Estimates, from a fitted model

# ML-estimated lattice constant c [Å]; ML-estimated thermal conductivity [W/(cm K)]; ML-estimated highest zone-center phonon frequency [cm^-1]
TbB2Pt3 (P6/mmm, No. 191) | 4.084 0.204 640
Be3MnKF9 (P-6c2, No. 188) | 10.33 0.0209 870
P63/m Rb2Si6Se6 | 7.84 0.0147 500
BeAgSmP2 (P-3m1, No. 164) | 6.56 0.0273 480
AgGa0.6In0.4S2 (I-42d, No. 122) | 11.47 0.0093 360
Mn3CoCe (I4mm, No. 107) | 8.10 0.0305 320
TlCo2Nd2 (P4/mbm, No. 127) | 5.36 0.0445 220
Lu10.6YbCd2.4 (P63/mmc, No. 194) | 8.46 0.119 150
P6/mmm Hf0.885Zn1.75As0.25 | 5.94 0.097 270
NaAl0.97Ga0.03Si (P4/nmm, No. 129) | 7.69 0.0399 400
P4mm Ba0.64Ca0.36TiO3 | 6.16 0.0302 720
FeAlMgO4 (R-3m, No. 166) | 11.92 0.088 740
I4/mcm Al2.4Fe0.6Sr5F19 | 10.61 0.0201 650
ZrAs3 (P63/mcm, No. 193) | 6.96 0.074 260
Ag3Mo2Na3O6F6 (R-3, No. 148) | 15.31 0.0093 860
CuMn (P4/mmm, No. 123) | 3.338 0.51 230
P-62m Y3Al3CuGe2 | 4.379 0.152 300
R-3m Bi4Se2.2S0.8 | 41.53 0.0062 210
Mg0.04Cr0.96Br3 (R-3, No. 148) | 20.75 0.0131 300
Au7ClP10 (P-31m, No. 162) | 9.60 0.0182 500
PrSi2F2 (I4/mmm, No. 139) | 11.25 0.143 480
Cu3V2SrH2O10 (R-3m, No. 166) | 9.81 0.0194 1800
Mn2ZrSi2 (I4/mmm, No. 139) | 8.56 0.145 450
P-3m1 La2GeF0.8I1.2 | 15.35 0.0119 270